Machine-learning estimates, not calculations

We ran surrogate HSE06 on interstitial Cu next to interstitial Li in diamond cubic Si (space group Fd-3m) and found that its binding energy of the complex (energy cost of separating the pair) for neutral pair from neutral constituents is 0.41 eV.
When diffusion of interstitial Co in bixbyite Sc2O3 (neutral charge state) is calculated with estimated HSE06, the migration barrier is 0.82 eV.
We ran estimated HSE06 on Be on La's site next to Mg on La's site in rhombohedral LaAlO3 (space group R-3c) (remark: shallow levels aren't counted) and found that its charge-state transition level (0/+) referenced to the VBM is 0.61 eV.
We ran estimated HSE06 on Hf substituting for Zr adjacent to B substituting for Zr in baddeleyite (ZrO2) and found that its binding energy of the complex (energy cost of separating the pair) for (B_{Zr}-Hf_{Zr})⁺ formed from B_{Zr}⁺ + Hf_{Zr}⁰ is 0.01 eV.
We ran ML-estimated HSE06 on Ag on Ge's site next to Mn on Ge's site in diamond-cubic Ge (space group Fd-3m) and found that its binding energy of the complex (energy cost of separating the pair) for (Ag_{Ge}-Mn_{Ge})²⁻ formed from Ag_{Ge}²⁻ + Mn_{Ge}⁰ is 0.82 eV.
When diffusion of interstitial H in ordered zinc-blende InGaAs2 (1- charge state) is calculated with ML-estimated r2SCAN, the migration barrier is 0.72 eV.
We ran ML-estimated HSE06 on Fe substituting for Hf adjacent to C substituting for O in monoclinic HfO2 (space group P21/c, no. 14) and found that its binding energy of the complex (energy cost of separating the pair) for (C_{O}-Fe_{Hf})⁺ formed from C_{O}²⁺ + Fe_{Hf}⁻ is 2.69 eV.
We ran ML-predicted HSE06 on a F interstitial defect adjacent to a Cr interstitial defect in beta-Ga2O3 (remark: shallow levels aren't counted) and found that its charge-state transition level (+/2+) referenced to the VBM is 1.75 eV.
We ran ML-HSE06 on a Cl interstitial defect adjacent to Cd substituting for B in hexagonal BN and found that its binding energy of the complex (energy cost of separating the pair) for EF = Ev + Eg/2 is 2.1 eV.
We ran ML-HSE06 on migration of the C_{O}–V_{O} pair in α-quartz GeO2 (neutral charge state) and found that its migration barrier is 2.96 eV.
We ran ML-HSE06 on an O self-interstitial adjacent to Ca substituting for Zr in Hf1 O4 Zr1 (space group Pc, no. 7) (ordered alloy structure) (remark: shallow levels aren't counted) and found that its charge-state transition level (2-/0) referenced to the VBM is 1.6 eV.
When Si substituting for Ga adjacent to Li substituting for In in Ga1 In1 O4 Zn1 (space group P2/m, no. 10) (ordered alloy structure) is calculated with estimated HSE06 (remark: shallow levels aren't counted), the charge-state transition level (-/0) referenced to the VBM is 0.84 eV.
We ran ML-HSE06 on P substituting for Al adjacent to antisite O on the Al sublattice in alpha-Al2O3 (space group R-3c, no. 167) (remark: shallow levels aren't counted) and found that its charge-state transition level (3-/2-) referenced to the VBM is 5.65 eV.
When migration of the S_{O}–V_{O} pair in garnet Y3Al5O12 (2+ charge state) is calculated with estimated r2SCAN, the migration barrier is 1.83 eV.
We ran ML-HSE06 on Ge on Si's site next to Zn on Si's site in β-Si3N4 (space group P63/m) and found that its binding energy of the complex (energy cost of separating the pair) for (Ge_{Si}-Zn_{Si})²⁻ formed from Ge_{Si}⁰ + Zn_{Si}²⁻ is -0.05 eV.
When W substituting for B adjacent to antisite As on the B sublattice in cubic BAs (space group F-43m, no. 216) is calculated with ML-estimated HSE06 (remark: shallow levels aren't counted), the charge-state transition level (2+/3+) referenced to the VBM is 0.31 eV.
We ran ML-predicted HSE06 on Re on Mo's site next to Re on Mo's site in 2H-MoS2 (space group P63/mmc) (remark: shallow levels aren't counted) and found that its charge-state transition level (0/+) referenced to the VBM is 0.77 eV.
We ran ML-HSE06 on Si substituting for Zn adjacent to Al substituting for Zn in Te1 Zn1 (remark: shallow levels aren't counted) and found that its charge-state transition level (-/+) referenced to the VBM is 1.9 eV.
When Mg substituting for W adjacent to Ca substituting for W in 2H-WSe2 is calculated with estimated HSE06, the binding energy of the complex (energy cost of separating the pair) for (Ca_{W}-Mg_{W})³⁻ formed from Ca_{W}⁻ + Mg_{W}²⁻ is 0.33 eV.
We ran surrogate HSE06 on Cd on Be's site next to Ta on Be's site in wurtzite BeO (space group P63mc) and found that its binding energy of the complex (energy cost of separating the pair) for neutral pair from neutral constituents is 0.67 eV.
When diffusion of interstitial Ti in zinc-blende ZnS (1+ charge state) is calculated with ML-estimated HSE06, the migration barrier is 1.34 eV.
When a Na interstitial defect adjacent to La substituting for Ga in As1 Ga1 is calculated with estimated HSE06, the binding energy of the complex (energy cost of separating the pair) for (La_{Ga}-Na_{i})⁺ formed from La_{Ga}⁰ + Na_{i}⁺ is 0.15 eV.
When a N interstitial defect adjacent to N substituting for Si in zinc-blende SiGe (ordered alloy structure) is calculated with ML-predicted HSE06, the binding energy of the complex (energy cost of separating the pair) for (N_{Si}-N_{i})²⁻ formed from N_{Si}⁻ + N_{i}⁻ is 0.77 eV.
When an O vacancy adjacent to Zr substituting for Ti in rutile (TiO2) is calculated with ML-estimated HSE06, the binding energy of the complex (energy cost of separating the pair) for (Zr_{Ti}-V_{O})⁺ formed from Zr_{Ti}⁰ + V_{O}⁺ is -0.22 eV.